amorphous Ni37P19Fe29Al15 by ML-r2SCAN meta-GGA (remark: a learned potential made the glass; the modulus is about 15% above a fully relaxed glass's) => Young's modulus 134 GPa
La21As30Te9S40 glass (at.%) by ML-r2SCAN+rVV10 (remark: a learned potential made the glass) => Young's modulus 32 GPa
amorphous Si17Ti5As4Te74 by ML-r2SCAN+rVV10 (remark: a learned potential made the glass) => Young's modulus 18 GPa
Y72P9Se19 glass (at.%) by ML-r2SCAN+rVV10 (remark: a learned potential made the glass) => Young's modulus 56 GPa
Ga4Sb87S9 glass (at.%) by ML-r2SCAN+rVV10 (remark: a learned potential made the glass) => Young's modulus 32 GPa
Hf0.96Al0.04O1.14N0.56 glass by ML-r2SCAN+rVV10 (remark: a learned potential made the glass) => Young's modulus 165 GPa
amorphous Ge59Sb19Si9S13 by ML-r2SCAN+rVV10 (remark: a learned potential made the glass) => Young's modulus 60 GPa
Nb49Ge37Si4P10 glass (at.%) by ML-r2SCAN+rVV10 (remark: a learned potential made the glass) => Young's modulus 139 GPa